A machine-learned model estimated all of the following values to approximate the stated functional; they are not calculations or measurements. Some random noise has been added.

The ML-estimated HSE06 data give the binding energy of the complex for neutral pair from neutral constituents (positive means attraction) for a niobium atom occupying a germanium lattice site next to an antimony atom occupying a silicon lattice site in zinc-blende Si<sub>0.5</sub>Ge<sub>0.5</sub> (F-43m, cubic, ordered arrangement of the alloy atoms) as 1.5 eV.
The ML-estimated r2SCAN data give the bulk-to-interface segregation energy for an extra silver atom between lattice sites at the Si (001) face beneath a layer of CuAl₂ (relaxed from COD 9012196) (remark: an idealized interface) as -2.17 eV.
Density functional theory with ML-estimated r²SCAN+rVV10 puts the relaxed film-substrate work of separation for the In (101)/Sr-ended SrMoO₃ (001) (cubic perovskite structure) boundary decorated with 1.1e15 oxygen atoms per square centimetre (remark: this method has passed no lab check, and failed one on pairs that react) at 1.8 J/m^2.
In ML-estimated HSE06, the E_b for neutral pair from neutral constituents (isolated defects minus complex) associated with a complex of a substitutional germanium impurity at the gallium site and a substitutional bismuth impurity at the nitrogen site in gallium mononitride is 0.06 eV.
